(211)-oriented cubic ZnPa<sub>3</sub>O surface (Pm-3m) by ML-r²SCAN+rVV10 → E<sub>vac</sub> − E<sub>F</sub> 3.31 eV
triclinic ScY<sub>2</sub>Na<sub>3</sub>S<sub>6</sub> (P-1) by ML-HSE06 with spin-orbit coupling where it matters, averaged at 300 K, over all directions → ⟨m<sub>h</sub>*⟩ (HSE06) 0.91 m0
yttrium diboride/diamond(111) metal-semiconductor junction by ML-r²SCAN with HSE06 band edges (remark: this method failed a lab check) → barrier height Φ<sub>Bn</sub> 4.23 eV
triclinic In<sub>6</sub>Ba<sub>6</sub>Sb<sub>2</sub>H<sub>2</sub>O<sub>19</sub> (P-1), Sb–In antisite pair, charge: 0 by ML-DFT (r2SCAN) → antisite pair formation energy (nearby sites) 0.99 eV
amorphous Si91Ta5Y4 oxynitride with 21% N by ML-DFT (r2SCAN) (remark: a learned potential made the glass) → predicted band gap (tail states included) 3.10 eV
monoclinic RhSc<sub>2</sub>Na<sub>3</sub>O<sub>6</sub> (C2/m), point defect Fe<sub>Na</sub>, optimal growth conditions for forming the defect by ML-r²SCAN with HSE06 band edges (remark: further charges may be stable) → formation energy for E<sub>F</sub> in the middle of the band gap 2.24 eV
ZrNbS3N (P21) by ML-hybrid DFT (HSE06) (remark: without LO-TO splitting) → highest phonon wavenumber at q = 0 (without LO–TO splitting) 689 cm^-1
strontium germanate/Ba<sub>0.5</sub>Sr<sub>0.5</sub>TiO<sub>3</sub>, pseudomorphic on Y<sub>0.5</sub>Bi<sub>0.5</sub>Ga<sub>0.25</sub>Lu<sub>0.75</sub>O<sub>3</sub>(001) by an ML model of a dielectric-dependent hybrid with spin–orbit coupling (remark: this method failed a lab check) → conduction-band edge of Ba<sub>0.5</sub>Sr<sub>0.5</sub>TiO<sub>3</sub> above that of SrGeO<sub>3</sub> 1.14 eV